Machine-learning estimates for possibly hypothetical materials (not simulated directly)

ML-r2SCAN run on amorphous Hf72Ti21Si7 oxide (remark: a learned potential made the glass) finished: static dielectric constant = 19.2
ML-HSE06 run on tetragonal Fe2O(VO4) in I41/amd finished: estimated band gap = 1.01 eV
ML-r2SCAN run on orthorhombic Fe4Ir3RuO14 in Fmm2 (remark: without LO-TO splitting) finished: highest zone-center phonon = 735 cm-1
ML-r2SCAN run on Sr3Cu2Cd2As4 in P-3m1 finished: hole mass = 0.241 m_e
ML-r2SCAN+rVV10 with HSE06 band edges run on AgAlTe2(110)/BaO2(001) finished: valence offset (film less substrate) = 1.10 eV
ML-HSE06 run on triclinic Y4HfSn3S4O10(112) surface in P-1, from the bulk band edges finished: ionization potential = 6.30 eV
ML-r2SCAN+rVV10 run on orthorhombic Gd2TeS2 in Immm finished: mean lattice thermal conductivity with one isotope of each element at 300 K by the Boltzmann equation in r2SCAN = 4.0 W/(m K)
ML-HSE06 run on trigonal Y18Cu6TeSe9S2 in P3m1 finished: estimated band gap = 0.00 eV